P21/c LaVO4(001) on Fm-3m BaO(100) by ML-r²SCAN+rVV10 => interfacial dipole 1.9 eV
O12 Sm2 Te3 (P3̄m1, No. 164), at 300 kelvin by ML-r²SCAN+U => median group speed of heat-conducting phonon modes 2.8 km/s
Ag4 As3 Au1 Li8 (P4̄3m, No. 215) by ML-r²SCAN+rVV10 => average volume per atom 15 Å^3/atom
Ag2 Sn7 Sr3 (P2/m, No. 10) by ML-r²SCAN => imaginary part of the dielectric constant due to interband transitions at 3 eV 11
Bi1 N1 O3 Sc4 (Pm3̄m, No. 221) by ML-r²SCAN => imaginary part of the dielectric constant due to interband transitions at 0.5 eV 14
AuPS2 (Cm), at 300 K by ML-r²SCAN => phononic part of the thermal conductivity 10 W m-1 K-1
Al-terminated Nb₂AlC(0001) covered by gallium(010) by ML-r²SCAN+rVV10 (remark: this method failed a lab check) => Young contact angle θY 37 deg
Au2 F8 Sr1 (P4/mcc, No. 124), at 300 kelvin by ML-r²SCAN => Λ_median of heat-carrying phonons 15 nm
Mn1 O3 Pb1 (R3c, No. 161), at 300 kelvin by ML-r²SCAN+U => anharmonic phonon line width in % of frequency (heat-capacity-weighted average) 3.6
Sn2 Sr1 Te4 (Cmcm, No. 63) by ML-r²SCAN+rVV10 => imaginary part of the dielectric constant due to interband transitions at 0.75 eV 15
Co1 N3 Np1 Sr2 U1 (P2/m, No. 10) by ML-r²SCAN => predicted fundamental gap including spin–orbit effects 0.0 eV
Ge3 La2 Sn1 (Imm2, No. 44) by ML-r²SCAN => position of the lowest plasmon resonance 13 eV
Co2 In1 Nb1 (Fm3̄m, No. 225) by ML-r²SCAN => imaginary part of the dielectric constant due to interband transitions at 0.5 eV 11
In8 P12 Pd16 Sr3 (I2₁2₁2₁, No. 24) by ML-r²SCAN => imaginary part of the dielectric constant due to interband transitions at 1 eV 25
CaFeMgAl2Hf3O12(OH) (P21/m) by ML-r²SCAN => F_vib(298 K) 63 meV per atom
As1 Cl13 P1 Sb1 (Cmc2₁, No. 36) by ML-r²SCAN+rVV10 => predicted Eg^dir (with SOC) 2.4 eV
ThSnCl3F3 (Pm) by ML-r²SCAN+U+rVV10 => theoretical density 5.0 g/cm^3
Bi1 Cl1 O3 Te1 (Pnma, No. 62) by ML-HSE06 => predicted Eg^dir (with SOC) 4.1 eV
Hf1 In5 Pd6 (Cmmm, No. 65) by ML-r²SCAN => smallest principal value of unscreened ħω_p 4.1 eV
Bi2 Cs4 Hg1 (R3̄m, No. 166) by ML-r²SCAN+rVV10 => spin-orbit-corrected formation energy per atom -0.5 eV per atom
Ca2NiCo7 (P4mm) by ML-r²SCAN => elastic stiffness C66 50 GPa
Nb2 Se3 (Cc, No. 9) by ML-r²SCAN => D(EF) 0.31 per eV per atom
F5 Ga1 Ra1 (P2₁2₁2₁, No. 19) by ML-r²SCAN => electron polaron coupling constant α 4
K3 Sc3 Se8 U1 (R3̄m, No. 166), (101̄4) facet, from the bulk band edges by ML-HSE06 => electron affinity χ 3.1 eV
Fe1 O6 Sb1 V2 (P2₁/c, No. 14) by ML-r²SCAN+U shifted to the HSE06 gap => long-wavelength refractive index 2.4
B12 Br1 H12 Tl3 (R3̄m, No. 166) by ML-r²SCAN => infrared intensity sum 7160 km/mol
Ac1 Bi1 Cs5 Na5 S8 (P1̄, No. 2) by ML-r²SCAN shifted to the HSE06 gap+SOC => direct absorption onset at α = 10 μm⁻¹ 3.2 eV
BaCoN3 (Cmcm) by ML-r²SCAN => product of bulk resistivity and mean free path (ρ0λ) along the optimal axis 30 ×10⁻¹⁶ Ω m²
Be12 Ca1 Sr1 (Fm3̄m, No. 225) by ML-r²SCAN => imaginary part of the dielectric constant at a wavelength of 633 nm 17
Fe15 Ga6 Ir1 Ti2 (P4₂/nmc, No. 137) by ML-r²SCAN => D(EF) 0.63 per eV per atom
Ca3 Ga1 P3 (P2₁/c, No. 14) by ML-r²SCAN => elastic stiffness C12 33 GPa
Hf3 Ti1 Y4 Zn8 (P1̄, No. 2) by ML-r²SCAN => interconnect figure of merit ρλ 31 ×10⁻¹⁶ Ω m²